These calculated values have been blurred a little, so none is exact.

Note on the F-La pair (F_{O}–La_{Zr}) in monoclinic ZrO2: lowest calculated energy vs. the NN pair (charge 0, separation 3.96 Å) with approximate DFT-r2SCAN is about 0.3 eV.
Q: What is the approximate DFT-r2SCAN lowest calculated energy vs. the NN pair (charge -2, separation 4.27 Å) for the Ga-N pair (Ga_{Zr}–N_{O}) in baddeleyite (ZrO2)? A: about -0.1 eV.
The table lists the approximate DFT-r2SCAN lowest calculated energy vs. the NN pair (charge -2, separation 4.52 Å) for the B-B pair (B_{Si}–B_{Si}) in diamond cubic Si (Fd-3m) as about -0.72 eV.
The approximate DFT-r2SCAN functional places the lowest calculated energy vs. the NN pair (charge 0, separation 4.81 Å) for the Mo-vacancy pair (Mo_{W}–Vac_{Se}) in 2H-WSe2 at -0.38 eV.
Density functional theory with approximate DFT-r2SCAN puts the lowest calculated energy vs. the NN pair (charge +3, separation 3.22 Å) for the Si-vacancy pair (Si_{Al}–Vac_{O}) in alpha-Al2O3 (remark: Si_Al–v_O can rearrange into a lower defect) at about -0.21 eV.
The approximate DFT-r2SCAN functional places the lowest calculated energy vs. the NN pair (charge +1, separation 4.78 Å) for C on O's site next to W on In's site in bixbyite In2O3 (Ia-3) (remark: a level of C_O–W_In may be missing) at about 1.9 eV.
For F on O's site next to F on O's site in rutile SnO2 (P42/mnm), approximate DFT-r2SCAN gives the lowest calculated energy vs. the NN pair (charge +2, separation 4.71 Å) as -0.01 eV.
Property: lowest calculated energy vs. the NN pair (charge +1, separation 4.71 Å); system: the Sb-Si pair (Sb_{Ge}–Si_{Ge}) in diamond-cubic Ge; approximate DFT-r2SCAN value: -0.03 eV.
With approximate DFT-r2SCAN, the lowest calculated energy vs. the NN pair (charge +1, separation 4.5 Å) for In on Ga's site next to Sn on Ga's site in wurtzite GaN (P63mc) is 0.01 eV.
For a system consisting of Li on Zn's site next to N on O's site in InGaZnO4 (P2/m, an ordered alloy), the approximate DFT-r2SCAN lowest calculated energy vs. the NN pair (charge -2, separation 3.85 Å) is -0.55 eV.
According to approximate DFT-r2SCAN, the lowest calculated energy vs. the NN pair (charge 0, separation 3.53 Å) for Cl on O's site next to Mg on Ga's site in beta-Ga2O3 (C2/m) equals about 0.15 eV.
For the C-Si pair (C_{As}–Si_{As}) in ZB GaAs, the lowest calculated energy vs. the NN pair (charge -2, separation 5.67 Å) at the approximate DFT-r2SCAN level of theory is -0.18 eV.
The approximate DFT-r2SCAN value of the lowest calculated energy vs. the NN pair (charge -2, separation 4.59 Å) for the C-Zr pair (C_{O}–Zr_{Hf}) in ferroelectric orthorhombic HfO2 is 0.2 eV.
In the case of the P-Se pair (P_{S}–Se_{S}) in 2H-MoS2 (remark: P_S–Se_S(-1) has its parts in two layers), the lowest calculated energy vs. the NN pair (charge -1, separation 4.44 Å) from approximate DFT-r2SCAN is about 0.0 eV.
For a system consisting of the N-N pair (N_{O}–N_{O}) in monoclinic ordered Hf0.5Zr0.5O2 (Pc, atomically ordered alloy), the approximate DFT-r2SCAN lowest calculated energy vs. the NN pair (charge -2, separation 3.54 Å) is about 0.2 eV.
Going by approximate DFT-r2SCAN, the lowest calculated energy vs. the NN pair (charge +2, separation 4.03 Å) for the N-W pair (N_{O}–W_{In}) in cubic In2O3 should be about 1.2 eV.
Question: For the Y-vacancy pair (Y_{Al}–Vac_{O}) in α-Al2O3 (R-3c), what is the lowest calculated energy vs. the NN pair (charge +2, separation 4.16 Å) in approximate DFT-r2SCAN? Answer: about 0.29 eV.
Based on approximate DFT-r2SCAN, the lowest calculated energy vs. the NN pair (charge +2, separation 4.03 Å) for the F-F pair (F_{O}–F_{O}) in baddeleyite (ZrO2) is estimated at -0.2 eV.
